# Values estimated by a neural network

Formula, Theory, Remark, Predicted E_Tauc [eV]
"Al₂O₃–BaO–TiO₂ glass (37 mol% Al₂O₃, 35.6 mol% BaO, 27.4 mol% TiO₂)", ML-r2SCAN with HSE06's shift, a learned potential made the glass; this method failed a lab check, 4.81
Ge₁₆Te₃₃Se₅₁ glass (at.%), ML-r2SCAN with HSE06's shift, a learned potential made the glass; this method failed a lab check, 1.07
"Lu₂O₃–SiO₂–TiO₂–GeO₂ glass (40.8 mol% Lu₂O₃, 26.8 mol% SiO₂, 18.3 mol% TiO₂, 14.1 mol% GeO₂)", ML-r2SCAN with HSE06's shift, a learned potential made the glass; this method failed a lab check, 4.52
"Bi₂O₃–Ta₂O₅ glass (57 mol% Bi₂O₃, 43 mol% Ta₂O₅)", ML-r2SCAN with HSE06's shift, a learned potential made the glass; this method failed a lab check, 3.86
Sb₁₂Te₆₁Se₂₇ glass (at.%), ML-r2SCAN with HSE06's shift, a learned potential made the glass; this method failed a lab check, 0.61
"SiO₂–HfO₂ glass (55 mol% SiO₂, 45 mol% HfO₂)", ML-r2SCAN with HSE06's shift, a learned potential made the glass; this method failed a lab check, 6.06
Ga₁₇Ge₁₉Sb₃₉S₂₅ glass (at.%), ML-r2SCAN with HSE06's shift, a learned potential made the glass; this method failed a lab check, 0.38
"SiO₂–B₂O₃–Al₂O₃ glass (92.5 mol% SiO₂, 4.8 mol% B₂O₃, 2.7 mol% Al₂O₃)", ML-r2SCAN with HSE06's shift, a learned potential made the glass; this method failed a lab check, 7.90